# Learned estimates of DFT results

a-Te0.65Mg0.35O1.65 / ML-r2SCAN (remark: a learned potential made the glass) / formation energy per atom -1.85 eV/atom
LaAgOS (space group P4/nmm), neutral La monovacancy, La-rich / ML-r2SCAN / E_form 11.17 eV
PbSnTe2 (space group P4/mmm), Sn migration by the vacancy mechanism, charge: 2, path: the easiest / ML-HSE06 on a learned potential's paths / barrier height for migration 1.35 eV
Pm-3m SrZrO3(110)/Cmcm Sr2Ta2O7(010) junction / ML-r²SCAN+rVV10 with HSE06 band edges / valence band offset (film relative to the substrate) 0.81 eV